Estimated by a model fitted to DFT

compound	theory	remark	W_sep [J m⁻²]
I4/mmm CaO₂(001) covered by P3̄m1 ThCu₂P₂(101̄1)	ML-predicted r²SCAN+rVV10	-	1.91
Ni(111) bonded to molybdenum disilicide-structured WSi₂(101)	ML-predicted r²SCAN+rVV10	this method has passed no lab check, and failed one on pairs that react	4.46
Pnnm FeP₂(101) covered by Pbca PdSe₂(001)	ML-predicted r²SCAN+rVV10	-	1.24
P2₁/m Pt₆Si₅(001) covered by P6̄m2 LiPd(0001)	ML-predicted r²SCAN+rVV10	-	3.15
Li(110) bonded to cubic perovskite-structured SrMoO₃(110)	ML-predicted r²SCAN+rVV10	this method has passed no lab check, and failed one on pairs that react	1.61
Fd3̄m LaPt₂(111) covered by Pm3̄m BaMoO₃(111)	ML-predicted r²SCAN+rVV10	-	4.15
Fm3̄m CoSi₂(110) covered by P4₂/mnm IrO₂(101)	ML-predicted r²SCAN+rVV10	-	3.66
Sn(100) bonded to rock salt-structured KBr(110)	ML-predicted r²SCAN+rVV10	this method failed a lab check: a work of adhesion's change between two substrates	0.31